Surrogate-model predictions

beta-Ga2O3 [C2/m], Ba on Ga's site next to a vacancy of Ga by ML-estimated DFT-HSE06 => binding energy Eb for neutral pair from neutral constituents (isolated defects minus complex) 2.66 eV
zinc-blende SiGe, Va_Ge–C_i pair, an ordered alloy by ML-predicted DFT-HSE06 => binding energy Eb for Va_Ge[0] + C_i[+] -> (Va_Ge–C_i)[+] (isolated defects minus complex) 3.06 eV
Si-I, Ge_Si–Mn_i pair by ML-predicted DFT-HSE06 => binding energy Eb for Ge_Si[0] + Mn_i[2+] -> (Ge_Si–Mn_i)[2+] (isolated defects minus complex) -0.01 eV
3C-SiC [F-43m], interstitial F next to interstitial F by ML-DFT-HSE06 => binding energy Eb for neutral pair from neutral constituents (isolated defects minus complex) 3.39 eV
romarchite (SnO), K_Sn–La_Sn pair by estimated DFT-HSE06 => binding energy Eb for K_Sn[−] + La_Sn[−] -> (K_Sn–La_Sn)[2−] (isolated defects minus complex) -0.11 eV
wurtzite BeO [P63mc], C on O's site next to interstitial Na by surrogate DFT-HSE06 => binding energy Eb for neutral pair from neutral constituents (isolated defects minus complex) 6.05 eV
wurtzite AlN, Li_Al–Se_N pair by estimated DFT-HSE06 => binding energy Eb for Li_Al[0] + Se_N[+] -> (Li_Al–Se_N)[+] (isolated defects minus complex) 2.27 eV
HfZrO4 [Pc], Mg_Zr–Si_Zr pair, an ordered alloy by ML-estimated DFT-HSE06 => binding energy Eb for Mg_Zr[2−] + Si_Zr[0] -> (Mg_Zr–Si_Zr)[2−] (isolated defects minus complex) 0.48 eV